A machine-learned model estimated all of the following values to approximate the stated functional; they are not calculations or measurements. Some random noise has been added.

Within the ML-predicted r2SCAN approximation, the relaxed film-substrate work of separation for FeB-type TiSi(001) covered first with F at an areal density of 6.4 nm^-2 and then with Au(111) (remark: not checked against measurements) takes the value 0.6 J/m².
What does ML-predicted HSE06 give for the defect-pair binding energy of a pair of adjacent defects in ZnTe comprising Si occupying one Te site and Pd at a site normally held by Zn (remark: all defects neutral)? about 2.6 eV.
Using ML-predicted HSE06, we find that the binding energy (cost of moving the two defects far apart, all species neutral) for P occupying one Te site next to Sb occupying one Te site in zinc-blende CdTe is 0.1 eV.
Here the impurity-modified work of separation for a layer of Ni(111) on a substrate of rock salt-type TaN(001) with 11.4 atoms/nm² of F sandwiched between them (remark: this method has passed no lab check, and failed one on pairs that react) is given by ML-predicted r2SCAN+rVV10 as about 0.43 J/m².
In ML-predicted r2SCAN, the best-site segregation energy (interface minus semiconductor interior) associated with substitutional Zn on the Si site at the interface that Si(110) forms with Hf4CuSi4 (relaxed from COD 7213544) (remark: an idealized interface) is about -2.1 eV.
With the ML-predicted r2SCAN functional, the interfacial segregation energy (energy at the preferred interface site, taking the semiconductor interior as zero) for an interface between amorphous Ti0.8Zr0.2O2 and Ge(001) containing substitutional Sb (remark: an idealized interface; a learned potential made the glass) works out to about -0.3 eV.
Question: For the Cr_i defect attached to the dopant-decorated vacancy Bi2V in Ge, what is the sequential binding energy (energy with which the preformed neutral cluster holds one further neutral interstitial) in ML-predicted HSE06? Answer: 1.9 eV.
[ML-predicted r2SCAN] The best-site segregation energy (interface minus semiconductor interior) for the Sc2Pt (relaxed from COD 2106085)/Si(111) heterointerface hosting one S atom in place of a host Si atom (remark: an idealized interface) is -2.1 eV.
The ML-predicted HSE06 prediction for the pair binding energy (energy of the isolated neutral defects minus that of the neutral pair) of an extra Pd atom between lattice sites immediately neighbouring a single Nb atom replacing Si in silicon is about 1.50 eV.
If ML-predicted HSE06 is used for an interstitial Zn atom paired with Cl on the O sublattice at nearest-neighbour distance in θ-Al2O3, the resulting binding energy (drop in energy from two distant neutral defects to one neutral pair) is about -1.7 eV.
With ML-predicted r2SCAN, the relaxed work of separation (cost per unit area of detaching the film, with the impurity on the more favourable face) for the interface between Ba(110) and Zr-ended ZrB2(0001) (aluminium diboride structure) containing 1/2 ML of S (remark: not checked against measurements) is 1.90 J/m².
The binding energy (neutral pair relative to its separate neutral parts, positive if bound) obtained with ML-predicted HSE06 for Cr occupying one Si site and the Al_i defect side by side in Si is 3.8 eV.
